Estimates, from a fitted model

For each compound: ML-estimated highest Raman-active frequency [cm-1]; ML-estimated formation enthalpy per atom [eV/atom]
Cs3CaH5, 910 -0.40
As2O8Sr3, 877 -2.62
Cs2Se2 (space group P-62m), 214 -1.14
Na8Cd2BSb5, 546 -0.35
Ca2Br(BO3)2, 1353 -2.70
Yb5S7, 289 -2.22
Na8Tl2Se3O16, 850 -1.44
PbIr0.4Ru0.6O3, 671 -1.13
Bi2Te2MoO10, 888 -1.42
MoH2Sn2NO3 (space group Pbca), 2145 -1.03
LiFeS4N4, 1322 0.11
WI6, 228 -0.14
Sr5Sn2Sb6 (space group Pbam), 175 -0.87
Ca3ZnNb2O9, 811 -3.03
BeSiP2, 613 -0.50
Al0.8544Mn0.0356B2, 983 -0.13
LiNaPCuO4F, 1245 -2.32
Ba2AlTaO6 (space group Fm-3m), 788 -3.40
Cs3BaCl3, 164 -1.98
Ni0.03Pt0.97O, 669 -0.44
Ag1.98Cu0.02Se, 199 -0.14
CaZn(CO3)2, 1436 -2.10
Pr3Si3Sb7, 344 -0.64
Ga8Ge3N4, 544 -0.31
Ca4Al6CrO16, 964 -3.22
CaSr2WN4 (space group Pmn21), 905 -1.11
NiFeP, 426 -0.51
Rb2LiInCl6, 320 -1.95
Rb3BaCu7S6, 312 -0.89
TbSbPt (space group F-43m), 158 -1.28
BaAl4Nb2O12, 949 -3.24
MnVH4OF6 (space group Pnc2), 2017 -2.18